# Surrogate-model predictions for real and hypothetical materials (not simulated directly)

Task: estimate the ML-r2SCAN meta-GGA result for Na2BiIO6 [P21/c].
Answer: B_0 100 GPa

Q: What does ML-r2SCAN meta-GGA give for monoclinic CaZn3Sn2 [C2/m, No. 12]?
A: The plasma energy ħω_p is 3.4 eV.

Task: estimate the ML-r2SCAN+rVV10 result for the P2Se3 homobilayer (remark: this method failed a lab check).
Answer: work of separation 0.27 J/m²

Task: estimate the ML-r2SCAN+rVV10 with HSE06 band edges result for I4/mcm SrS2(001) on F-43m GaN(100).
Answer: VBO (film − the substrate) 1.9 eV

Task: estimate the ML-r2SCAN meta-GGA result for rhombohedral LaAlH6 [R-3m, No. 166].
Answer: m_h 0.8 mₑ

Task: estimate the ML-r2SCAN with HSE06 band edges result for a Ge vacancy in orthorhombic Zr2GeO6 [Pbcn, No. 60] (defect formation energy minimized over growth conditions) (remark: further charges may be stable).
Answer: formation energy ΔE_f with the Fermi level at the center of the bandgap 3.6 eV

Q: What does ML-r2SCANh give for K2Ta2OSF8 [P4/n]?
A: The ε_∞ is 2.4.

Task: estimate the ML-r2SCAN meta-GGA result for an orthorhombic Ti4VGaAl2(0 2 1) slab [Pmmm, No. 47].
Answer: electron work function 4.1 eV

Task: estimate the ML-DD-RSH-CAM with spin-orbit coupling result for orthorhombic Na4PbO4 [Cmcm, No. 63].
Answer: estimated bandgap 4.6 eV

Task: estimate the ML-r2SCAN meta-GGA result for Ca2LaSbO6 [R3] (at 300 K).
Answer: lattice thermal conductivity without isotope scattering 4 W m-1 K-1

Task: estimate the ML-r2SCAN with HSE06 band edges result for an interstitial H atom in monoclinic Cu2GeS3 [Cc, No. 9] (defect formation energy minimized over growth conditions) (remark: further charges may be stable).
Answer: formation energy ΔE_f with the Fermi level at the center of the bandgap 1.7 eV

Q: What does ML-r2SCAN meta-GGA give for La5ZnIn2 [Pbam]?
A: The modulus of rigidity is 18 GPa.

Q: What does ML-r2SCAN with HSE06 band edges give for the WIr3–Si(110) interface, with B segregated at the interface (remark: this method failed a lab check)?
A: The electron barrier height is 0.7 eV.

Q: What does ML-r2SCAN+rVV10 give for amorphous Bi72Ba28 oxide (remark: a learned potential made the glass)?
A: The energy of formation is -1.7 eV/atom.

Q: What does ML-r2SCAN with HSE06's shift give for amorphous Te-Ga-Ge-P (25 at.% Ga, 24 at.% Ge and 14 at.% P, balance Te) (remark: a learned potential made the glass; this method failed a lab check)?
A: The estimated band gap energy by the Tauc method is 0.7 eV.

Task: estimate the ML-HSE06 hybrid DFT result for orthorhombic LiVSi2O6 [Fmm2, No. 42].
Answer: ε_∞ 3.0